SrAgIn4 (space group Cmcm) / ML-DFT-r2SCAN / stiffness coefficient c$_{11}$: 77 GPa
LaHo$_{9}$Ga$_{2}$IrPt$_{6}$Au (space group I4/mmm) / ML-DFT-r2SCAN / stiffness coefficient c$_{11}$: 152 GPa